Formula; Functional; Areal energy density of the interface [J m⁻²]
La2Sn5 on 4H-SiC(000-1); ML-r2SCAN; 1.5
TiRh3 in contact with BP (110); ML-r2SCAN; 1.0
Ru2Si in contact with ZnO (000-1); ML-r2SCAN; 0.8
Zr5Pb3 in contact with AlN (10-10); ML-r2SCAN; 1.7